rhombohedral CuRhO<sub>2</sub>(10-14) covered by tetragonal NdOBr(001)
functional: ML-r2SCAN+rVV10 with HSE06 band edges
remark: 4f levels left out
E<sub>v</sub>(NdOBr) - E<sub>v</sub>(CuRhO<sub>2</sub>): -2.03 eV

hexagonal BN(0001) covered by rhombohedral B<sub>6</sub>P(0001)
functional: ML-r2SCAN+rVV10 with HSE06 band edges
E<sub>v</sub>(B<sub>6</sub>P) - E<sub>v</sub>(BN): -0.36 eV

α-AlAsO<sub>4</sub>(10-12) covered by cubic BeS(110), fit 2
functional: ML-r2SCAN+rVV10 with HSE06 band edges
E<sub>v</sub>(BeS) - E<sub>v</sub>(AlAsO<sub>4</sub>): 2.57 eV

tetragonal MgF<sub>2</sub>(100) covered by orthorhombic AlGaN<sub>2</sub>(100) [wurtzite (11-20)]
functional: ML-r2SCAN+rVV10 with HSE06 band edges
E<sub>v</sub>(AlGaN<sub>2</sub>) - E<sub>v</sub>(MgF<sub>2</sub>): 4.14 eV

cubic Sc<sub>2</sub>O<sub>3</sub>(100) covered by orthorhombic SiSe<sub>2</sub>(110)
functional: ML-r2SCAN+rVV10 with HSE06 band edges
E<sub>v</sub>(SiSe<sub>2</sub>) - E<sub>v</sub>(Sc<sub>2</sub>O<sub>3</sub>): 0.64 eV

tetragonal CaMoO<sub>4</sub>(112) covered by trigonal CaMg<sub>2</sub>N<sub>2</sub>(10-11)
functional: ML-r2SCAN+rVV10 with HSE06 band edges
E<sub>v</sub>(CaMg<sub>2</sub>N<sub>2</sub>) - E<sub>v</sub>(CaMoO<sub>4</sub>): 3.78 eV

defect chalcopyrite ZnAl<sub>2</sub>Te<sub>4</sub>(100) covered by c-BN(110)
functional: ML-r2SCAN+rVV10 with HSE06 band edges
E<sub>v</sub>(BN) - E<sub>v</sub>(ZnAl<sub>2</sub>Te<sub>4</sub>): -1.51 eV

monoclinic HfZrO<sub>4</sub>(001) [ferroelectric hafnia (100)] covered by tetragonal HgI<sub>2</sub>(001)
functional: ML-r2SCAN+rVV10 with HSE06 band edges
E<sub>v</sub>(HgI<sub>2</sub>) - E<sub>v</sub>(HfZrO<sub>4</sub>): 2.01 eV

rhombohedral ScBO<sub>3</sub>(10-14) covered by orthorhombic Ag<sub>2</sub>SiO<sub>3</sub>(001)
functional: ML-r2SCAN+rVV10 with HSE06 band edges
E<sub>v</sub>(Ag<sub>2</sub>SiO<sub>3</sub>) - E<sub>v</sub>(ScBO<sub>3</sub>): 1.51 eV

C2/c SrSiO3(10-1) on I-42d CuAlS2(101)
functional: ML-r2SCAN+rVV10 with HSE06 band edges
E<sub>v</sub>(SrSiO<sub>3</sub>) - E<sub>v</sub>(CuAlS<sub>2</sub>): -3.20 eV

trigonal La<sub>2</sub>O<sub>3</sub>(0001) covered by tetragonal MgF<sub>2</sub>(100)
functional: ML-r2SCAN+rVV10 with HSE06 band edges
E<sub>v</sub>(MgF<sub>2</sub>) - E<sub>v</sub>(La<sub>2</sub>O<sub>3</sub>): -3.84 eV

hexagonal ZnO(10-10) covered by monoclinic MgV<sub>2</sub>O<sub>6</sub>(001)
functional: ML-r2SCAN+rVV10 with HSE06 band edges
E<sub>v</sub>(MgV<sub>2</sub>O<sub>6</sub>) - E<sub>v</sub>(ZnO): -1.00 eV

tetragonal BaTiO<sub>3</sub>(100) covered by tetragonal Ba<sub>2</sub>PbO<sub>4</sub>(001)
functional: ML-r2SCAN+rVV10 with HSE06 band edges
E<sub>v</sub>(Ba<sub>2</sub>PbO<sub>4</sub>) - E<sub>v</sub>(BaTiO<sub>3</sub>): -0.34 eV

cubic InP(100) covered by tetragonal AgAuF<sub>4</sub>(100)
functional: ML-r2SCAN+rVV10 with HSE06 band edges
E<sub>v</sub>(AgAuF<sub>4</sub>) - E<sub>v</sub>(InP): -1.06 eV

cubic Cu<sub>3</sub>NbSe<sub>4</sub>(110) covered by tetragonal Ba<sub>4</sub>As<sub>2</sub>O(101)
functional: ML-r2SCAN+rVV10 with HSE06 band edges
E<sub>v</sub>(Ba<sub>4</sub>As<sub>2</sub>O) - E<sub>v</sub>(Cu<sub>3</sub>NbSe<sub>4</sub>): 1.34 eV

cubic HfO<sub>2</sub>(111) covered by orthorhombic BaBr<sub>2</sub>(001)
functional: ML-r2SCAN+rVV10 with HSE06 band edges
E<sub>v</sub>(BaBr<sub>2</sub>) - E<sub>v</sub>(HfO<sub>2</sub>): 0.85 eV

cubic GaP(110) covered by rhombohedral Bi<sub>2</sub>Te<sub>3</sub>(0001)
functional: ML-r2SCAN+rVV10 with HSE06 band edges
E<sub>v</sub>(Bi<sub>2</sub>Te<sub>3</sub>) - E<sub>v</sub>(GaP): 0.01 eV

tetragonal Sr<sub>3</sub>SiO<sub>5</sub>(101) covered by orthorhombic MgTe<sub>2</sub>O<sub>5</sub>(010)
functional: ML-r2SCAN+rVV10 with HSE06 band edges
E<sub>v</sub>(MgTe<sub>2</sub>O<sub>5</sub>) - E<sub>v</sub>(Sr<sub>3</sub>SiO<sub>5</sub>): 0.76 eV

Cmcm MgTi2O5(001) on F-43m InAs(110)
functional: ML-r2SCAN+rVV10 with HSE06 band edges
E<sub>v</sub>(MgTi<sub>2</sub>O<sub>5</sub>) - E<sub>v</sub>(InAs): -2.71 eV

orthorhombic YF<sub>3</sub>(010) covered by antifluorite Mg<sub>2</sub>Si(110)
functional: ML-r2SCAN+rVV10 with HSE06 band edges
E<sub>v</sub>(Mg<sub>2</sub>Si) - E<sub>v</sub>(YF<sub>3</sub>): 7.04 eV

cubic MgSe(100) covered by stannite Cu<sub>2</sub>CdSnTe<sub>4</sub>(001)
functional: ML-r2SCAN+rVV10 with HSE06 band edges
E<sub>v</sub>(Cu<sub>2</sub>CdSnTe<sub>4</sub>) - E<sub>v</sub>(MgSe): 0.97 eV

defect chalcopyrite ZnAl<sub>2</sub>Se<sub>4</sub>(001) covered by cubic LiBr(100), fit 2
functional: ML-r2SCAN+rVV10 with HSE06 band edges
E<sub>v</sub>(LiBr) - E<sub>v</sub>(ZnAl<sub>2</sub>Se<sub>4</sub>): -1.91 eV

cubic LaAlO<sub>3</sub>(110) covered by trigonal ZrS<sub>2</sub>(0001)
functional: ML-r2SCAN+rVV10 with HSE06 band edges
E<sub>v</sub>(ZrS<sub>2</sub>) - E<sub>v</sub>(LaAlO<sub>3</sub>): 0.61 eV

cubic C(100) covered by cubic KBr(100), fit 2
functional: ML-r2SCAN+rVV10 with HSE06 band edges
E<sub>v</sub>(KBr) - E<sub>v</sub>(C): -0.19 eV

tetragonal InGaP<sub>2</sub>(100) [zincblende (110)] covered by hexagonal BN(0001)
functional: ML-r2SCAN+rVV10 with HSE06 band edges
E<sub>v</sub>(BN) - E<sub>v</sub>(InGaP<sub>2</sub>): -1.44 eV

orthorhombic SrCO<sub>3</sub>(100) covered by half-Heusler DyNiSb(100)
functional: ML-r2SCAN+rVV10 with HSE06 band edges
remark: 4f levels left out
E<sub>v</sub>(DyNiSb) - E<sub>v</sub>(SrCO<sub>3</sub>): 4.47 eV

trigonal AgGaS<sub>2</sub>(11-20) covered by orthorhombic CsS(101)
functional: ML-r2SCAN+rVV10 with HSE06 band edges
E<sub>v</sub>(CsS) - E<sub>v</sub>(AgGaS<sub>2</sub>): 0.03 eV

orthorhombic Ag<sub>2</sub>O<sub>3</sub>(010) covered by rhombohedral Ba<sub>2</sub>NF(10-14)
functional: ML-r2SCAN+rVV10 with HSE06 band edges
E<sub>v</sub>(Ba<sub>2</sub>NF) - E<sub>v</sub>(Ag<sub>2</sub>O<sub>3</sub>): 0.86 eV

spinel ZnAl<sub>2</sub>S<sub>4</sub>(111) covered by trigonal InSiTe<sub>3</sub>(0001)
functional: ML-r2SCAN+rVV10 with HSE06 band edges
E<sub>v</sub>(InSiTe<sub>3</sub>) - E<sub>v</sub>(ZnAl<sub>2</sub>S<sub>4</sub>): 0.02 eV

F-43m InP(110) on R-3m RbLaO2(10-14)
functional: ML-r2SCAN+rVV10 with HSE06 band edges
E<sub>v</sub>(InP) - E<sub>v</sub>(RbLaO<sub>2</sub>): 1.07 eV

hexagonal PrBr<sub>3</sub>(11-20) covered by monoclinic Nb<sub>2</sub>O<sub>5</sub>(111)
functional: ML-r2SCAN+rVV10 with HSE06 band edges
remark: 4f levels left out
E<sub>v</sub>(Nb<sub>2</sub>O<sub>5</sub>) - E<sub>v</sub>(PrBr<sub>3</sub>): -0.80 eV

cubic Rb<sub>2</sub>PbCl<sub>6</sub>(111) covered by cubic KBr(110)
functional: ML-r2SCAN+rVV10 with HSE06 band edges
E<sub>v</sub>(KBr) - E<sub>v</sub>(Rb<sub>2</sub>PbCl<sub>6</sub>): 1.00 eV